# Machine-learning estimates for known or invented materials

formula; symmetry; case; theory; migration barrier [eV]
Mo1 O4 Ra1; I41/a; interstitial Ra diffusion, ion charge: 2, path: the easiest; ML-HSE06 on a learned potential's paths; 0.17
Bi2 Se3; Fd-3m; interstitial Se diffusion, path: the easiest; ML-HSE06 on a learned potential's paths; 0.52
Ag1 Cr2 O8 Y1; I-4m2; Ag vacancy diffusion, ion charge: 1, path: the easiest; ML-r2SCAN on a learned potential's paths; 1.48
Al1 Bi3 Ca1 S7; P63; Ca vacancy diffusion, ion charge: 2, path: the easiest; ML-HSE06 on a learned potential's paths; 1.36